Machine-learning estimates, not calculations

When P4/mmm BaNb4O6(001) on Pm-3m Pd3Sn(111) is calculated with estimated r2SCAN+rVV10, the work of separation is 1.4 J/m².
When diiridium phosphide (110)/strontium pyroborate (001) is calculated with estimated r2SCAN+rVV10 (remark: this method failed a lab check: work of separation), the work of separation is 1.06 J/m².
We ran estimated r2SCAN+rVV10 on zinc selenide (100)/aluminum phosphide (110) and found that its work of separation is 1.01 J/m².
When Fm-3m Ni(100) on Fm-3m Fe3Al(111) is calculated with estimated r2SCAN+rVV10, the work of separation is 4.31 J/m².
We ran estimated r2SCAN+rVV10 on LiPd (101̄1)/niobium diboride (101̄1) and found that its work of separation is 2.53 J/m².
When actinium (111)/strontium disulfide (112) is calculated with estimated r2SCAN+rVV10 (remark: this method failed a lab check: work of separation), the work of separation is 2.4 J/m².
When radium (110)/hafnium monosilicide (001) is calculated with estimated r2SCAN+rVV10, the work of separation is 1.23 J/m².
We ran estimated r2SCAN+rVV10 on dysprosium dihydride (111)/scandium phosphate (110) (remark: this method failed a lab check: work of separation) and found that its work of separation is 1.16 J/m².
We ran estimated r2SCAN+rVV10 on Sr₃Ti₂O₇ (001)/calcium zirconate (010) and found that its work of separation is 2.63 J/m².
When the Pt₃Sn (111)/WSi-terminated pentatungsten trisilicide (110) (W5Si3 structure) interface is calculated with estimated r2SCAN+rVV10 (remark: this method has passed no lab check, and failed one on pairs that react), the work of separation is 3.97 J/m².
We ran estimated r2SCAN+rVV10 on zinc (0001)/indium oxyfluoride (011) (remark: this method failed a lab check: work of separation) and found that its work of separation is 0.72 J/m².
We ran estimated r2SCAN+rVV10 on R-3m Bi(0001) on Fd-3m ZrMo2(111) and found that its work of separation is 2.35 J/m².
When palladium monotelluride (101̄1)/Ba₂ZnAs₂ (010) is calculated with estimated r2SCAN+rVV10 (remark: this method failed a lab check: work of separation), the work of separation is 1.03 J/m².
We ran estimated r2SCAN+rVV10 on tantalum monoboride (010)/rhombohedral gallium oxide (011̄2) (remark: this method failed a lab check: work of separation) and found that its work of separation is 3.22 J/m².
We ran estimated r2SCAN+rVV10 on Pm-3m ScPt3(100) on Pnma BaBr2(001) (remark: this method failed a lab check: work of separation) and found that its work of separation is 0.79 J/m².
When chromium monoboride (010)/trigonal lanthanum oxide (011̄1) is calculated with estimated r2SCAN+rVV10 (remark: this method failed a lab check: work of separation), the work of separation is 1.41 J/m².
We ran estimated r2SCAN+rVV10 on P4/mmm NbRu(111) on C2/m TaSb2(10-1) and found that its work of separation is 2.94 J/m².
When the calcium (001)/rhodium silicide (110) (FeSi structure) interface is calculated with estimated r2SCAN+rVV10 (remark: this method has passed no lab check, and failed one on pairs that react), the work of separation is 2.34 J/m².
When Cmcm HfSi2(010) on Fm-3m Ir(100) is calculated with estimated r2SCAN+rVV10, the work of separation is 5.42 J/m².
When LiGa (110)/MgCu₂ (111) is calculated with estimated r2SCAN+rVV10, the work of separation is 2.24 J/m².
When HfMo₂ (110)/diiron boride (001) is calculated with estimated r2SCAN+rVV10, the work of separation is 4.74 J/m².
We ran estimated r2SCAN+rVV10 on V₆C₅ (0001)/cubic germanium telluride (100) (remark: this method failed a lab check: work of separation) and found that its work of separation is 1.85 J/m².
When trichromium silicide (100)/V₃Sn (100) is calculated with estimated r2SCAN+rVV10, the work of separation is 4.35 J/m².
When magnesium sulfide (100)/hexagonal cadmium selenide (112̄0) is calculated with estimated r2SCAN+rVV10, the work of separation is 0.34 J/m².
When indium (101)/SrAg₅ (101̄0) is calculated with estimated r2SCAN+rVV10, the work of separation is 1.46 J/m².
We ran estimated r2SCAN+rVV10 on platinum diphosphide (110)/Bi₂Al₄O₉ (010) and found that its work of separation is 0.76 J/m².
We ran estimated r2SCAN+rVV10 on I4/mcm Mo5Ge3(100) on Fddd TiGe2(111) and found that its work of separation is 2.6 J/m².
When magnesium antimonate (101)/AlWO₄ (201̄) is calculated with estimated r2SCAN+rVV10, the work of separation is 0.57 J/m².
We ran estimated r2SCAN+rVV10 on YGe₃ (010)/gallium arsenide (110) (remark: this method failed a lab check: work of separation) and found that its work of separation is 1.66 J/m².
When iron (100)/zinc aluminum selenide (001) is calculated with estimated r2SCAN+rVV10 (remark: this method failed a lab check: work of separation), the work of separation is 1.35 J/m².
When R-3m MgB9N(0001) on R-3c Cr2O3(01-12) is calculated with estimated r2SCAN+rVV10, the work of separation is 2.19 J/m².
We ran estimated r2SCAN+rVV10 on Ni₃Sn₄ (001)/rubidium fluoride (100) (remark: this method failed a lab check: work of separation) and found that its work of separation is 0.35 J/m².